These calculated values have been blurred a little, so none is exact

wurtzite gallium(III) nitride (#186), defect pair of a carbon atom occupying a nitrogen lattice site and a phosphorus atom occupying a nitrogen lattice site | approximate HSE06 | charge-state transition level (+/3+) referenced to the VBM: 0.4 eV
HfZrO4 (Pc), Ga on Hf's site next to Ti on Hf's site, an ordered alloy | approximate HSE06 (remark: the host may rearrange around Ga_Hf–Ti_Hf(+2); the host may rearrange around Ga_Hf(+1)) | E$_{b}$ for $\mathrm{Ga_{Hf}}^{+}$ + $\mathrm{Ti_{Hf}}^{+}$ ⇌ ($\mathrm{Ga_{Hf}}$–$\mathrm{Ti_{Hf}}$)$^{2+}$ (positive = bound): 0.04 eV